Rough figures, taken from calculations and perturbed at random.

Next is strontium at the hafnium position in m-HfO₂ (remark: the host may rearrange around Sr_Hf(0)), where approximate HSE06 hybrid DFT puts the transition level ε(0/-2) measured from the VBM at about 1.07 eV.
Approximate r2SCAN+rVV10 with HSE06 band edges | P4₂/nmc HfO₂(001) covered by P6₃/mmc Pt₂B(0001) (remark: this method failed a lab check: a barrier's change between two metals on one substrate) | Φ_Bn | about 2.41 eV
Going by approximate HSE06 hybrid DFT, the transition level ε(0/-1) measured down from the CBM for chlorine at the oxygen position next to chlorine at the oxygen position in alpha-Al₂O₃ (remark: at or just beyond a band edge in HSE06) should be -0.22 eV.
Property: maximum E_saddle among steps that move the dopant; system: diffusion of tin-site indium via tin vacancies in rutile SnO₂ (P4₂/mnm, no. 136, q=-5) (remark: r2SCAN's barrier changed by -0.46 eV from the smaller supercell to the larger, so it may not be converged in the cell's size; The guest and the vacancy have formal charges of one sign, so they may repel, and be kept together only by the definition); approximate r2SCAN meta-GGA value: 2.05 eV.
This section concerns Cu as an interstitial at the interface of In0.25Ga0.75As on GaAs(001) (1.56×10¹⁴ per cm²), whose interface segregation energy with respect to a bulk-like site in In₀.₂₅Ga₀.₇₅As in approximate r2SCAN meta-GGA is 0.15 eV.
[approximate r2SCAN with HSE06 band edges] The Φ_Bp for HfZn₂ in contact with ZnO(0001) (remark: this method failed its lab check) is 3.62 eV.
Next is the β-Al₀.₂₅In₀.₂₅Ga₁.₅O₃/β-(Al₀.₂₅Ga₀.₇₅)₂O₃ heterojunction, strained to β-Ga₂O₃ (001), where approximate dielectric-dependent hybrid + SOC puts the conduction band offset of the second layer with respect to the first layer at about 0.64 eV.
Question: For F as an interstitial at the interface of In0.25Ga0.75N on GaN(0001) (2.85×10¹⁴ per cm²), what is the interface segregation energy with respect to a bulk-like site in In₀.₂₅Ga₀.₇₅N in approximate r2SCAN meta-GGA? Answer: about 0.0 eV.
The energy of partitioning from GaN into Al₀.₂₅Ga₀.₇₅N for the Al₀.₂₅Ga₀.₇₅N/GaN(0001) heterojunction with an interfacial S_N defect (2.85×10¹⁴ per cm²), according to approximate HSE06 hybrid DFT, is about 0.09 eV.
The approximate HSE06 hybrid DFT value of the metastable transition level ε(+4/+3) measured from the VBM for nitrogen at the oxygen position next to antimony at the tin position in rutile SnO₂ is about 0.2 eV.
Here the ΔE relative to the closest pair (lowest found, q = 0, d = 3.64 Å) for C on N's site next to Hf on Al's site in wurtzite AlN (P63mc) is given by approximate r2SCAN meta-GGA as 0.41 eV.
Entry for Ga on Si's site next to interstitial H in 4H-SiC (P63mc): approximate r2SCAN meta-GGA E_bind (Ga(Si)⁻¹ + Hᵢ⁺¹ ⇌ (Ga(Si)-Hᵢ)⁰, > 0 is attractive) = about 1.08 eV.
